# Machine-learning estimates for possibly hypothetical materials

We ran ML-r2SCAN meta-GGA on Ac3Y2ThSc6C8 in Pmm2 and found that its plasma frequency ω_p is 1.9 eV.